Estimates from a network trained on simulations for possibly hypothetical materials

ML-r2SCAN gives a neutral O vacancy in Ba2LaNbO6 in C2/m (O-rich) a formation energy E_f of 6.49 eV.
ML-r²SCAN+rVV10 predicts that Pbcn W2C(101) on P63mc CuI(10-10) (remark: this method failed a lab check) has a W_sep of 1.80 J/m2.